Crystal & Functional & Remark & Static dielectric constant \\
\hline
melt-quenched amorphous Zr–Hf–Bi–O (16.1 at.% Zr, 13 at.% Hf, 5.1 at.% Bi and 65.8 at.% O) & ML-r²SCAN & a learned potential made the glass & 22.8 \\